# Values estimated by a neural network for materials that may not exist (not first-principles results)

At the ML model of a dielectric-dependent hybrid + SOC level, the K₀.₅Na₀.₅NbO₃/PbTi₀.₇₅Ge₀.₂₅O₃ heterojunction grown on BaSn₀.₂₅Ti₀.₇₅O₃(001) (remark: this method failed a lab check) shows an electron barrier from the first layer into the second of 0.4 eV.

At the ML-r²SCAN level, a neutral calcium-site vacancy in Au2 Ca3 (space group R-3, #148) (Ca-rich) shows a defect formation energy of 1.4 eV.